Estimated by a model fitted to DFT

With estimated r2SCAN+rVV10, we obtain for the orthorhombic Cu3Al(001)/cubic MgS(100) interface (remark: this method failed a lab check: work of separation) a separation work of 0.71 J m-2.
With estimated r2SCAN+rVV10, we obtain for P4/nmm PbBrF(001) on R-3m KErTe2(10-11) a separation work of 0.24 J m-2.
Calculations on the cubic RhSi(100)/cubic GaN(100) interface with estimated r2SCAN+rVV10 (remark: this method failed a lab check: work of separation) yield a separation work of 4.02 J m-2.
With estimated r2SCAN+rVV10, we obtain for the tetragonal TaO2(100)/rhombohedral ZnGeO3(0001) interface (remark: this method failed a lab check: work of separation) a separation work of 0.58 J m-2.
With estimated r2SCAN+rVV10, we obtain for the tetragonal In(001)/orthorhombic FeSe2(001) interface (remark: this method failed a lab check: work of separation) a separation work of 1.28 J m-2.
With estimated r2SCAN+rVV10, we obtain for the hexagonal Tc(10-11)/hexagonal TaSi2(0001) interface a separation work of 5.35 J m-2.
Calculations on Fm-3m Au(100) on R-3m RbErS2(0001) with estimated r2SCAN+rVV10 (remark: this method failed a lab check: work of separation) yield a separation work of 0.39 J m-2.
Calculations on Cmcm LaRh(001) on Pbam Bi2Al4O9(010) with estimated r2SCAN+rVV10 (remark: this method failed a lab check: work of separation) yield a separation work of 1.3 J m-2.
Calculations on Im-3m Mo(111) on R-3 Pd20Te7(11-20) with estimated r2SCAN+rVV10 yield a separation work of 3.84 J m-2.
Calculations on the cubic Al(100)/orthorhombic PbBr2(001) interface with estimated r2SCAN+rVV10 (remark: this method failed a lab check: work of separation) yield a separation work of 0.38 J m-2.
With estimated r2SCAN+rVV10, we obtain for Pm-3m Pd3Sn(100) on Fd-3m ScNi2(111) a separation work of 3.98 J m-2.
Calculations on I41/amd Mo2N(001) on Fd-3m Ti2C(100) with estimated r2SCAN+rVV10 yield a separation work of 5.2 J m-2.
With estimated r2SCAN+rVV10, we obtain for Cmcm Nb2B3(010) on Fm-3m NdTe(100) a separation work of 2.14 J m-2.
With estimated r2SCAN+rVV10, we obtain for Fm-3m ScSe(100) on Pm-3n Nb3Te(100) a separation work of 1.94 J m-2.
With estimated r2SCAN+rVV10, we obtain for the cubic HfMo2(100)/cubic Mo(111) interface a separation work of 5.43 J m-2.
With estimated r2SCAN+rVV10, we obtain for Pm-3n Nb3Au(110) on Fm-3m TaC(100) a separation work of 3.37 J m-2.